Values estimated by a neural network for materials that may not exist (not calculations).

a-S-Ge-As (20 at.% Ge and 15 at.% As, balance S) by an ML model of a learned potential → density (d) 2.6 g cm⁻³
a-Se-Ge-Al (27 at.% Ge and 9 at.% Al, balance Se) by an ML model of a learned potential → density (d) 4.0 g cm⁻³
amorphous silicon magnesium strontium tungsten oxide (Si₀.₅₁Mg₀.₂₉Sr₀.₁W₀.₁O₁.₇₁) by an ML model of a learned potential → density (d) 3.2 g cm⁻³
a-Te-Ge-Se-Ga (22 at.% Ge, 18 at.% Se and 12 at.% Ga, balance Te) by an ML model of a learned potential → density (d) 5.1 g cm⁻³
a-Te-Sb-Ge (14 at.% Sb and 8 at.% Ge, balance Te) by an ML model of a learned potential → density (d) 5.8 g cm⁻³
amorphous La43Al37Si15Sc5 oxide by an ML model of a learned potential → density (d) 4.6 g cm⁻³
amorphous silicon magnesium aluminum lanthanum oxide (Si₀.₄₈Mg₀.₃₄Al₀.₁La₀.₀₈O₁.₅₇) by an ML model of a learned potential → density (d) 3.0 g cm⁻³
amorphous Al51Si44Ti5 oxynitride with 37% N by an ML model of a learned potential → density (d) 2.9 g cm⁻³
amorphous silicon tantalum scandium oxide (Si₀.₆₈Ta₀.₂₆Sc₀.₀₆O₂.₁) by an ML model of a learned potential → density (d) 3.5 g cm⁻³
amorphous magnesium lanthanum silicon oxide (Mg₀.₄₃La₀.₃₄Si₀.₂₃O₁.₄) by an ML model of a learned potential → density (d) 4.4 g cm⁻³
amorphous Ge21Ga12Sb35Te32 by an ML model of a learned potential → density (d) 5.6 g cm⁻³
amorphous Si79La15Ti6 oxide by an ML model of a learned potential → density (d) 2.8 g cm⁻³
a-Se-Sb-Ga (9 at.% Sb and 3 at.% Ga, balance Se) by an ML model of a learned potential → density (d) 4.4 g cm⁻³
a-S-Ge-Ga (10 at.% Ge and 5 at.% Ga, balance S) by an ML model of a learned potential → density (d) 2.2 g cm⁻³
a-S-Sb-Te (32 at.% Sb and 16 at.% Te, balance S) by an ML model of a learned potential → density (d) 4.4 g cm⁻³
amorphous Si92Sc8 oxide by an ML model of a learned potential → density (d) 2.2 g cm⁻³
a-S-As-Te (27 at.% As and 14 at.% Te, balance S) by an ML model of a learned potential → density (d) 3.4 g cm⁻³
a-S-Ge-As (25 at.% Ge and 7 at.% As, balance S) by an ML model of a learned potential → density (d) 2.4 g cm⁻³
amorphous Si-doped TiO₂ (18 cation % Si) by an ML model of a learned potential → density (d) 3.9 g cm⁻³
amorphous silicon magnesium oxide (Si₀.₅₄Mg₀.₄₆O₁.₅₄) by an ML model of a learned potential → density (d) 2.6 g cm⁻³
amorphous Co54Si40Pt6 oxide by an ML model of a learned potential → density (d) 3.3 g cm⁻³
amorphous Si69La20Ti11 oxide by an ML model of a learned potential → density (d) 3.2 g cm⁻³
amorphous titanium aluminum lanthanum oxide (Ti₀.₃₇Al₀.₃₆La₀.₂₇O₁.₆₈₅) by an ML model of a learned potential → density (d) 4.6 g cm⁻³
amorphous S49Mg29Al22 oxide by an ML model of a learned potential → density (d) 2.8 g cm⁻³